Output of a DFT surrogate (not calculations).

Compound; Space group; Case; Method; Result
CuTl2ClF3; Aea2, No. 41; -; ML-r2SCAN; valence-band hole effective mass 1.6 m₀
ZrHfBr8; P2, No. 3; -; ML-r2SCAN+rVV10; valence-band hole effective mass 3.2 m₀
Cs2Se2O5; Cm, No. 8; -; ML-r2SCAN+rVV10; valence-band hole effective mass 5 m₀
Ni3IrO6; R3; -; ML-r2SCAN+U; valence-band hole effective mass 3.0 m₀
Ag2LiSb3S6; C2/m, No. 12; -; ML-r2SCAN; valence-band hole effective mass 0.4 m₀
Ac2PoS2; P-3m1, No. 164; -; ML-r2SCAN+rVV10; valence-band hole effective mass 0.8 m₀
CeNa2Cs2S4; C2/m, No. 12; carriers: holes; ML-HSE06 with spin-orbit coupling where it matters, averaged at 300 K, over all directions; average effective mass of holes with the HSE06 hybrid functional 2.4 m₀
MoMgF5; C2/c, No. 15; -; ML-r2SCAN+U; valence-band hole effective mass 12 m₀
MgV2As4H4O14; C2; -; ML-r2SCAN+rVV10; valence-band hole effective mass 10 m₀
MgCo3O13P3; P-1, No. 2; -; ML-r2SCAN+U; valence-band hole effective mass 7 m₀
BiLiSiO4; I-4, No. 82; -; ML-r2SCAN; valence-band hole effective mass 2.6 m₀
HoIrMg2H6; P-3m1, No. 164; -; ML-r2SCAN; valence-band hole effective mass 0.7 m₀
Sb2P3O12; R-3, No. 148; -; ML-r2SCAN; valence-band hole effective mass 11 m₀
URaO4; Pbcm, No. 57; -; ML-r2SCAN+U; valence-band hole effective mass 2.5 m₀
Re3AuSe4; P-1, No. 2; -; ML-r2SCAN+rVV10; valence-band hole effective mass 1.1 m₀
Sc2Te2O9; P-1, No. 2; -; ML-r2SCAN; valence-band hole effective mass 4 m₀